Estimated by a model fitted to DFT

[estimated r²SCAN+rVV10] Li(110) covered by Pd(111): interface separation energy = 3.05 J/m^2
[estimated r²SCAN+rVV10] Pna21 BiInO3(100) on Fd-3m ZnGa2O4(110): interface separation energy = 2.44 J/m^2
[estimated r²SCAN+rVV10] Ba₂ZnN₂(001) covered by KErS₂(101̄4): interface separation energy = 0.99 J/m^2
[estimated r²SCAN+rVV10] Ce(001)/Li₂CO₃(001) stack (remark: this method failed a lab check: a work of adhesion's change between two substrates): work of interfacial separation per unit area = 0.47 J/m^2
[estimated r²SCAN+rVV10] Fd-3m ZrMo2(110) on Pm-3m PdCu3(110): interface separation energy = 4.47 J/m^2
[estimated r²SCAN+rVV10] Pmmn Cu3Al(001) on Fd-3m NdMg2(111): interface separation energy = 2.41 J/m^2
[estimated r²SCAN+rVV10] Pt(110) covered by YB₄(100): interface separation energy = 4.61 J/m^2
[estimated r²SCAN+rVV10] TiTc(110) covered by Zr₂Se(010): interface separation energy = 3.44 J/m^2
[estimated r²SCAN+rVV10] Pm-3m LaB6(111) on P6222 NbGe2(0001): interface separation energy = 2.29 J/m^2
[estimated r²SCAN+rVV10] Pm-3n V3Ge(100) on I41/amd ScVO4(110) (remark: this method failed a lab check: work of separation): interface separation energy = 2.35 J/m^2
[estimated r²SCAN+rVV10] R-3m YOF(01-12) on Pnma SnS(100): interface separation energy = 0.45 J/m^2
[estimated r²SCAN+rVV10] Xe(110) covered by LaSn₃(100) (remark: this method failed a lab check: work of separation): interface separation energy = 0.16 J/m^2
[estimated r²SCAN+rVV10] Sc(0001)/TiB(210) stack (remark: this method has passed no lab check, and failed one on pairs that react): work of interfacial separation per unit area = 3.29 J/m^2
[estimated r²SCAN+rVV10] P-3m1 TiTe2(0001) on C2/c GdNbO4(110) (remark: this method failed a lab check: work of separation): interface separation energy = 0.36 J/m^2
[estimated r²SCAN+rVV10] Fm-3m DyH2(110) on Cmcm VB(010): interface separation energy = 2.73 J/m^2
[estimated r²SCAN+rVV10] NdZn(111) covered by AuSn(101̄1): interface separation energy = 2.55 J/m^2
[estimated r²SCAN+rVV10] ScTaO₄(010) covered by Tc(101̄0) (remark: this method failed a lab check: work of separation): interface separation energy = 1.36 J/m^2
[estimated r²SCAN+rVV10] P3121 IrGe4(0001) on Pm-3m TiRe(100): interface separation energy = 4.48 J/m^2
[estimated r²SCAN+rVV10] BiOCl(001) covered by CaGa₂As₂(101̄4): interface separation energy = 0.44 J/m^2
[estimated r²SCAN+rVV10] BaS(100) covered by HfSe₂(0001): interface separation energy = 0.39 J/m^2
[estimated r²SCAN+rVV10] FeAs₂(010) covered by AgScO₂(112̄0): interface separation energy = 0.69 J/m^2
[estimated r²SCAN+rVV10] TiSi(001) covered by YPt₃(110): interface separation energy = 4.3 J/m^2
[estimated r²SCAN+rVV10] TiO₂(100) (P4₂/mnm) covered by GaP(111)B: interface separation energy = 0.57 J/m^2
[estimated r²SCAN+rVV10] Pd₃S(001) covered by Ta₂C(0001): interface separation energy = 4.22 J/m^2
[estimated r²SCAN+rVV10] Y₂BiO₂(101) covered by TbHg(111): interface separation energy = 1.88 J/m^2
[estimated r²SCAN+rVV10] Bi₂O₂S(110) covered by Cr₂AlC(0001) (remark: this method failed a lab check: work of separation): interface separation energy = 2.19 J/m^2
[estimated r²SCAN+rVV10] Fm-3m YH2(111) on Fm-3m SrCl2(111) (remark: this method failed a lab check: work of separation): interface separation energy = 0.22 J/m^2
[estimated r²SCAN+rVV10] In(110) covered by Ta₅Si₃(110): interface separation energy = 2.69 J/m^2
[estimated r²SCAN+rVV10] Sb(0001)/ZnF₂(110) stack (remark: this method failed a lab check: a work of adhesion's change between two substrates): work of interfacial separation per unit area = 0.33 J/m^2
[estimated r²SCAN+rVV10] Cu(001)/LiF(001) stack (remark: this method failed a lab check: a work of adhesion's change between two substrates): work of interfacial separation per unit area = 0.37 J/m^2
[estimated r²SCAN+rVV10] Na(110)/SrO(001) stack (remark: this method failed a lab check: a work of adhesion's change between two substrates): work of interfacial separation per unit area = 0.37 J/m^2
[estimated r²SCAN+rVV10] Mo₂C(111) covered by Pt₂Ge₃(100): interface separation energy = 3.67 J/m^2